Rough figures, taken from calculations and perturbed at random.

With approximate hybrid DFT (HSE06), the complex binding energy (neutral defects, energy released on pairing) for a silver–vacancy defect pair (Ag_Cd–Va_Cd) in zinc-blende cadmium telluride (No. 216) (remark: Ag_Cd–v_Cd can rearrange into a lower defect) is 0.66 eV.
If approximate hybrid DFT (HSE06) is used for a germanium–hydrogen defect pair (Ge_Si–Hᵢ) in beta-silicon nitride (No. 176), the resulting complex binding energy (neutral defects, energy released on pairing) is about 0.45 eV.
With exchange and correlation described by approximate hybrid DFT (HSE06), the complex binding energy (neutral defects, energy released on pairing) for a fluorine–tin defect pair (F_O–Sn_In) in bixbyite indium(III) oxide (No. 206) is 0.0 eV.
We report the approximate hybrid DFT (HSE06) complex binding energy (neutral defects, energy released on pairing) for a carbon–silicon defect pair (C_O–Si_Hf) in orthorhombic hafnia (No. 29) as 2.0 eV.
This section concerns a silicon–zinc defect pair (Si_Al–Zn_Al) in corundum (aluminum oxide), whose complex binding energy (neutral defects, energy released on pairing) in approximate hybrid DFT (HSE06) is about 7.4 eV.
Evaluating the complex binding energy (neutral defects, energy released on pairing) for a magnesium–vacancy defect pair (Mg_In–Va_O) in bixbyite indium(III) oxide with approximate hybrid DFT (HSE06) gives about 3.1 eV.
Applied to F on O's site next to a vacancy of O in alpha-quartz GeO2 (P3121), approximate hybrid DFT (HSE06) gives the complex binding energy (neutral defects, energy released on pairing) as about 0.97 eV.
Applied to a fluorine–nitrogen defect pair (F_O–N_O) in monoclinic HZO (No. 7, an ordered alloy), approximate hybrid DFT (HSE06) gives the complex binding energy (neutral defects, energy released on pairing) as 3.5 eV.
With the approximate hybrid DFT (HSE06) functional, the complex binding energy (neutral defects, energy released on pairing) for a scandium–zirconium defect pair (Sc_Al–Zr_Al) in wurtzite aluminum nitride (No. 186) works out to 0.1 eV.
Our approximate hybrid DFT (HSE06) estimate of the complex binding energy (neutral defects, energy released on pairing) for Cl on S's site next to N on S's site in 2H-WS2 (P63/mmc) is 1.6 eV.
Evaluating the complex binding energy (neutral defects, energy released on pairing) for a tin–vacancy defect pair (Sn_Si–Va_O) in α-quartz silicon dioxide (No. 154) with approximate hybrid DFT (HSE06) gives about 2.6 eV.
Evaluating the complex binding energy (neutral defects, energy released on pairing) for a calcium–germanium defect pair (Ca_Ga–Ge_Ga) in β-gallium(III) oxide (No. 12) with approximate hybrid DFT (HSE06) gives 3.74 eV.
The complex binding energy (neutral defects, energy released on pairing) that approximate hybrid DFT (HSE06) assigns to a germanium–lithium defect pair (Ge_Si–Liᵢ) in c-silicon is -0.36 eV.
